Source of all values: a machine-learned model estimating the named method's output, not calculations or measurements. Some random noise has been added.

The surrogate r²SCAN functional places the solute segregation energy (energy with the dopant at its preferred interface site less that with it in the semiconductor) for the Cr/SiGe(100) heterointerface hosting a single Bi atom replacing Si (remark: an idealized interface) at -1.1 eV.
This section concerns interstitial O placed at the LaGe (relaxed from COD 7222537)-on-SiGe(110) interface (remark: an idealized interface), whose bulk-to-interface segregation energy in surrogate r²SCAN is about -3.92 eV.
For the ZrMo2/Si(111) heterointerface hosting an extra H atom between lattice sites (remark: an idealized interface), the segregation energy (energy change on moving the dopant from inside the semiconductor to its most stable interface site) at the surrogate r²SCAN level of theory is -2.0 eV.
Density functional theory with surrogate r²SCAN puts the dopant segregation energy for the Al/Si(111) heterointerface hosting substitutional Sn (remark: an idealized interface) at about -0.5 eV.
In surrogate r²SCAN, the interfacial dopant segregation energy associated with substitutional C on the Ge site placed at the Lu0.8Nb0.2O1.7-on-Ge(100) interface (remark: an idealized interface; a learned potential made the glass) is about -0.5 eV.
We report the surrogate r²SCAN best-site segregation energy for Bi (arsenic type) on Ge(111) with one Ru atom in an interstitial position at the interface (remark: an idealized interface) as -1.1 eV.
In the surrogate r²SCAN description of P on a host lattice site at the plane of contact between TiAl and Si(110) (remark: an idealized interface), the segregation energy (energy change on moving the dopant from inside the semiconductor to its most stable interface site) is -1.5 eV.
System: a substitutional Sb atom at an interface site in the Y2Au/SiGe(100) stack (remark: an idealized interface); functional: surrogate r²SCAN; solute segregation energy (energy with the dopant at its preferred interface site less that with it in the semiconductor): about -0.8 eV.
Density functional theory with surrogate r²SCAN puts the bulk-to-interface transfer energy (dopant energy at the best interface site minus that in the semiconductor) for Pd at an interstitial site at the interface of Ni2Ge on Ge(100) (remark: an idealized interface) at -1.9 eV.
For the Al2Si2O7/Ge(100) interface with one As atom in place of a host Ge atom (remark: an idealized interface; a learned potential made the glass), the segregation energy per atom (most stable interface position minus a position inside the semiconductor) expected from surrogate r²SCAN is -0.02 eV.
In surrogate r²SCAN, the bulk-to-interface transfer energy (dopant energy at the best interface site minus that in the semiconductor) associated with the O interstitial where In meets Si(111) (remark: an idealized interface) is about -0.13 eV.
For the F_i defect in the interfacial region of VNi2 (relaxed from COD 1523674)/Ge(100) (remark: an idealized interface), the interface segregation energy (referenced to the dopant inside the semiconductor, negative if the best interface site attracts it) expected from surrogate r²SCAN is about -0.9 eV.
Density functional theory with surrogate r²SCAN puts the interfacial dopant segregation energy for a single Bi atom replacing Ge where TaC meets Ge(100) (remark: an idealized interface) at -1.2 eV.
Here the bulk-to-interface segregation energy for Ti at an interstitial site at the boundary between Si(111) and a film of ScSi (remark: an idealized interface) is given by surrogate r²SCAN as about -1.9 eV.
